Estimates for ideal, clean interfaces

ML-r²SCAN+rVV10 predicts that Pnnm Bi2O2S(110) on P4/nmm PrSF(001) has a work of separation of 0.52 J/m².
ML-r²SCAN+rVV10 predicts that Fm-3m Rb2Te(111) on Cmcm KCuO2(110) has a work of separation of 0.38 J/m².
ML-r²SCAN+rVV10 predicts that a Pt2Ge (10-10)/Nb2B3 (010) stack has a work of separation of 4.41 J/m².
ML-r²SCAN+rVV10 predicts that a NaBiO3 (0001)/GaF3 (0001) stack has a work of separation of 0.42 J/m².
ML-r²SCAN+rVV10 gives Pmn21 TaIrTe4(001) on P63/mmc Mg(10-10) a work of separation of 0.62 J/m².
ML-r²SCAN+rVV10 predicts that a ScSb (100)/Bi2Se3 (0001) stack (remark: this method failed a lab check: work of separation) has a work of separation of 0.28 J/m².
ML-r²SCAN+rVV10 predicts that a SrPd2 (100)/FeS2 (100) stack (remark: this method failed a lab check: work of separation) has a work of separation of 1.74 J/m².
ML-r²SCAN+rVV10 predicts that AgMg (110) in contact with MgTiO3 (0001) (remark: this method failed a lab check: a work of adhesion's change between two substrates) has a work of separation of 1.14 J/m².
ML-r²SCAN+rVV10 gives P63/mcm Ta5N6(0001) on P63mc AlN(10-10) (remark: this method failed a lab check: work of separation) a work of separation of 2.5 J/m².
ML-r²SCAN+rVV10 gives a CoPt (001)/ZnGa2O4 (100) stack (remark: this method failed a lab check: work of separation) a work of separation of 2.97 J/m².
ML-r²SCAN+rVV10 gives P6322 Ni3N(11-21) on R-3 CaMgC2O6(21-34) (remark: this method failed a lab check: work of separation) a work of separation of 0.87 J/m².
ML-r²SCAN+rVV10 gives a NiAs (10-10)/AlAs (110) stack (remark: this method failed a lab check: work of separation) a work of separation of 0.88 J/m².
ML-r²SCAN+rVV10 predicts that a MoC (10-10)/HfRu (110) stack has a work of separation of 5.14 J/m².
ML-r²SCAN+rVV10 gives a bcc W (100)/CuInO2 (01-12) stack (remark: this method failed a lab check: work of separation) a work of separation of 2.86 J/m².
ML-r²SCAN+rVV10 gives Al (001) in contact with TiB (210) (remark: this method has passed no lab check, and failed one on pairs that react) a work of separation of 3.26 J/m².
ML-r²SCAN+rVV10 gives a NdPt2 (110)/PaIr3 (110) stack a work of separation of 4.42 J/m².
ML-r²SCAN+rVV10 predicts that Pt (111) in contact with PtCoO2 (11−20) (remark: this method has passed no lab check, and failed one on pairs that react) has a work of separation of 2.46 J/m².
ML-r²SCAN+rVV10 gives R-3m RbYS2(10-14) on F-43m InAs(110) a work of separation of 0.48 J/m².
ML-r²SCAN+rVV10 predicts that a LaNi2 (100)/Pd4S (001) stack has a work of separation of 3.93 J/m².
ML-r²SCAN+rVV10 gives Fm-3m Co2MnSn(111) on P-4m2 AlGaAs2(100) [zincblende (110)] (remark: this method failed a lab check: work of separation) a work of separation of 2.79 J/m².
ML-r²SCAN+rVV10 predicts that a V8N (110)/LaNi2 (110) stack has a work of separation of 3.72 J/m².
ML-r²SCAN+rVV10 predicts that a Si (111)/InSb (110) stack has a work of separation of 1.72 J/m².
ML-r²SCAN+rVV10 predicts that I4/mmm WSi2(001) on Pbcn W2C(111) has a work of separation of 4.26 J/m².
ML-r²SCAN+rVV10 gives an InP (110)/BaMg2Bi2 (0001) stack a work of separation of 0.84 J/m².